* I-43m Li3NbO4(100)/P-3m1 SrMg2Sb2(10-11): ML-r2SCAN+rVV10 (remark: this method failed a lab check) ideal work of separation 0.60 J m⁻²
* Ama2 Sr2SnS4(100)/P-4m2 InGaN2(112) [zincblende (110)]: ML-r2SCAN+rVV10 (remark: this method failed a lab check) ideal work of separation 0.89 J m⁻²
* P63/mmc GaS(0001)/R-3m B6P(10-11): ML-r2SCAN+rVV10 (remark: this method failed a lab check) ideal work of separation 0.53 J m⁻²
* F-43m BeTe(110)/Fm-3m GeTe(110): ML-r2SCAN+rVV10 (remark: this method failed a lab check) ideal work of separation 0.43 J m⁻²